Learned estimates of DFT results for known or invented materials:

| Crystal | Symmetry | Functional | Formation enthalpy with spin-orbit coupling [eV atom⁻¹] |
|---|---|---|---|
| NdCu₂Al | Pnma | ML-DFT (r2SCAN) | -0.3 |
| Na3SnGe2Cl9 | P-3m1 | ML-r2SCAN+rVV10 | -1.4 |
| Ni5SiBi | Cmcm | ML-DFT (r2SCAN) | -0.1 |
| SrFe₄In₆ | P6̄m2 | ML-DFT (r2SCAN) | 0.0 |